Neural-network predictions for real and hypothetical materials (not calculations).

| formula | space group | case | method | remark | (+1/0) donor level above the valence band [eV] |
|---|---|---|---|---|---|
| Sr3As4 | Fdd2 | S on As's site | ML-HSE06 | further charges may be stable | 0.50 |
| monoclinic aluminium orthovanadate (AlVO4) | C2/m | H interstitial (H_{i}) | ML-r2SCAN with HSE06 band edges | further charges may be stable | 2.69 |
| tetragonal strontium magnesium molybdenum oxide | - | H interstitial (H_{i}) | ML-r2SCAN with HSE06 band edges | further charges may be stable | 3.06 |
| tetragonal Ca2O4Zr | P4_122 | Ca self-interstitial (Ca_{i}) | ML-r2SCAN with HSE06 band edges | further charges may be stable | 5.22 |
| orthorhombic rubidium cadmium trichloride (RbCdCl3) | Pnma | O replacing Cl (O_{Cl}) | ML-HSE06 | further charges may be stable | 1.42 |
| tetragonal Cd4MgS5 | I-4 | Al replacing Mg (Al_{Mg}) | ML-HSE06 | further charges may be stable | 2.55 |
| P2O5 | P41212 | Se on P's site | ML-r2SCAN with HSE06 band edges | further charges may be stable | 3.49 |
| monoclinic La2MnS6Zr | P2_1/c | La antisite on the S site (La_{S}) | ML-HSE06 | further charges may be stable | 1.95 |